Calculated results with some random noise added

According to approximate r2SCAN meta-GGA, interstitial gallium (Gaᵢ) diffusion in Y₂O₃ (Ia3̄, #206) (bixbyite, q = +3) has a migration barrier in all three dimensions of 1.38 eV.
At the approximate HSE06 hybrid DFT level, interstitial beryllium (Beᵢ) diffusion in Al₂O₃ (R3̄c, #167) (corundum, q = +2) shows a migration barrier in all three dimensions of 1.96 eV.
At the approximate r2SCAN meta-GGA level, interstitial bromine (Brᵢ) diffusion in CdTe (F4̄3m, #216) (zinc-blende, q = -1) shows a migration barrier in all three dimensions of 1.04 eV.
According to approximate r2SCAN meta-GGA, diffusion of oxygen-site chlorine via oxygen vacancies in GeO₂ (P3₁21, #152) (α-quartz, q = +1) has a migration energy along [0 0 1] of 3.35 eV.
According to approximate r2SCAN meta-GGA, interstitial helium (Heᵢ) diffusion in TiC (Fm3̄m, #225) (rock-salt) has a migration barrier in all three dimensions of 0.41 eV.
At the approximate r2SCAN meta-GGA level, interstitial tantalum (Taᵢ) diffusion in La₂O₃ (P3̄m1, #164) (hexagonal, q = +5) shows a migration energy in the (0 0 1) plane of 2.02 eV.
At the approximate r2SCAN meta-GGA level, Cr migration by the interstitial mechanism in SiO2 (P3221) (α-quartz, charge 0, unpaired electrons: 4) shows a migration energy along [0 0 1] of 0.39 eV.
At the approximate r2SCAN meta-GGA level, interstitial cobalt (Coᵢ) diffusion in BAs (F4̄3m, #216) (zinc-blende, q = 0, unpaired electrons: 1) shows a migration barrier in all three dimensions of 1.39 eV.
At the approximate HSE06 hybrid DFT level, Ag migration by the interstitial mechanism in SiC (P63mc) (4H, charge +1) shows a migration energy in the (0 0 1) plane of 0.15 eV.
At the approximate r2SCAN meta-GGA level, interstitial germanium (Geᵢ) diffusion in BeO (P6₃mc, #186) (wurtzite, q = +4) (remark: In r2SCAN another form that isn't compact lies up to 0.2 eV below the one that the barrier counts from) shows a migration barrier in all three dimensions of 3.24 eV.
At the approximate r2SCAN meta-GGA level, interstitial copper (Cuᵢ) diffusion in Sc₂O₃ (Ia3̄, #206) (bixbyite, q = +2, unpaired electrons: 1) shows a migration barrier in all three dimensions of 0.92 eV.
At the approximate r2SCAN meta-GGA level, diffusion of oxygen-site fluorine via oxygen vacancies in ZrO₂ (P4₂/nmc, #137) (tetragonal, q = +3) (remark: The guest and the vacancy have formal charges of one sign, so they may repel, and be kept together only by the definition) shows a migration energy in the (0 0 1) plane of 0.03 eV.
According to approximate r2SCAN meta-GGA, Sc migration by the vacancy mechanism in HfO2 (Pca21) (polar orthorhombic, on Hf's site, paired with a vacancy of Hf, charge -5) (remark: The guest and the vacancy have formal charges of one sign, so they may repel, and be kept together only by the definition; The r2SCAN search in 96 sites also met a path whose top is at only about 2.2 eV) has a migration energy along [0 0 1] of 2.29 eV.
According to approximate r2SCAN meta-GGA, interstitial phosphorus (Pᵢ) diffusion in ZnO (P6₃mc, #186) (wurtzite, q = +3) (remark: In r2SCAN a form with the displaced host atom further from the guest, or the host further rearranged, lies up to 0.3 eV below the lowest compact form; At the lowest form or the saddle a carrier is only weakly bound, and spreads over much of the supercell) has a migration energy in the (0 0 1) plane of 0.92 eV.
According to approximate HSE06 hybrid DFT, interstitial palladium (Pdᵢ) diffusion in ZrSiO₄ (I4₁/amd, #141) (zircon-type, q = 0) has a migration energy along [0 0 1] of 0.27 eV.
At the approximate r2SCAN meta-GGA level, interstitial indium (Inᵢ) diffusion in GaSb (F4̄3m, #216) (zinc-blende, q = +1) shows a migration barrier in all three dimensions of 1.09 eV.
At the approximate HSE06 hybrid DFT level, O migration by the interstitial mechanism in AlN (P63mc) (wurtzite, charge -2) shows a migration energy in the (0 0 1) plane of 0.51 eV.
According to approximate r2SCAN meta-GGA, interstitial oxygen (Oᵢ) diffusion in GaP (F4̄3m, #216) (zinc-blende, q = 0) has a migration barrier in all three dimensions of 2.13 eV.
At the approximate HSE06 hybrid DFT level, diffusion of gallium-site yttrium via gallium vacancies in GaAs (F4̄3m, #216) (zinc-blende, q = -3) shows a migration barrier in all three dimensions of 2.77 eV.
At the approximate r2SCAN meta-GGA level, Cu migration by the interstitial mechanism in In2O3 (Ia-3) (bixbyite, charge +1) shows a migration barrier in all three dimensions of 0.59 eV.
According to approximate r2SCAN meta-GGA, diffusion of nickel-site tantalum via nickel vacancies in NiSi₂ (Fm3̄m, #225) (fluorite-type) (remark: In r2SCAN the search met a form with two or more host atoms on other elements' sites, 1.7 eV under the path's top) has a migration barrier in all three dimensions of 3.01 eV.
At the approximate r2SCAN meta-GGA level, interstitial hydrogen (Hᵢ) diffusion in AlAs (F4̄3m, #216) (zinc-blende, q = -1) shows a migration barrier in all three dimensions of 1.6 eV.
At the approximate r2SCAN meta-GGA level, N migration by the vacancy mechanism in ZnS (F-43m) (zinc-blende, on S's site, paired with a vacancy of S, charge +1) shows a migration barrier in all three dimensions of 2.82 eV.
At the approximate r2SCAN meta-GGA level, diffusion of copper-site cobalt via copper vacancies in Cu (Fm3̄m, #225) (fcc) shows a migration barrier in all three dimensions of 0.56 eV.
At the approximate r2SCAN meta-GGA level, interstitial beryllium (Beᵢ) diffusion in InGaZnO₄ (P2/m, #10) (ordered crystalline, q = +2) shows a migration energy along [0 1 0] of 1.48 eV.
At the approximate r2SCAN meta-GGA level, Ta migration by the interstitial mechanism in MoS2 (P63/mmc) (bulk 2H, charge 0, unpaired electrons: 5) (remark: In r2SCAN a form with the displaced host atom further from the guest, or the host further rearranged, lies up to 0.6 eV below the lowest compact form; If the spin changes on the way, to 1 unpaired electrons, the barrier in r2SCAN could be as low as 1.76 eV; If the spin changes on the way, to 3 unpaired electrons, the barrier in r2SCAN could be as low as 1.78 eV) shows a migration energy in the (0 0 1) plane of 2.49 eV.
According to approximate r2SCAN meta-GGA, diffusion of gold-site copper via gold vacancies in Au (Fm3̄m, #225) (fcc) has a migration barrier in all three dimensions of 0.7 eV.
At the approximate r2SCAN meta-GGA level, Re migration by the vacancy mechanism in TiSi2 (Fddd) (C54, on Ti's site, paired with a vacancy of Ti) (remark: In r2SCAN the search met a form with two or more host atoms on other elements' sites, 1.6 eV under the path's top) shows a migration barrier in all three dimensions of 5.18 eV.
At the approximate r2SCAN meta-GGA level, interstitial silver (Agᵢ) diffusion in Si₂N₂O (Cmc2₁, #36) (orthorhombic, q = 0, unpaired electrons: 1) shows a migration energy along [0 0 1] of 0.37 eV.
According to approximate r2SCAN meta-GGA, diffusion of cobalt-site zinc via cobalt vacancies in CoSi₂ (Fm3̄m, #225) (fluorite-type) has a migration barrier in all three dimensions of 2.44 eV.
According to approximate r2SCAN meta-GGA, Co migration by the interstitial mechanism in HfSiO4 (I41/amd) (zircon-type, charge +1, unpaired electrons: 2) (remark: By the program's test, r2SCAN's top is a crossing of two electronic states, and not a smooth saddle) has a migration energy along [0 0 1] of 0.71 eV.
At the approximate r2SCAN meta-GGA level, Al migration by the interstitial mechanism in BN (F-43m) (zinc-blende, charge +1) (remark: At the highest saddle the closed shell isn't the lowest electronic state) shows a migration barrier in all three dimensions of 4.3 eV.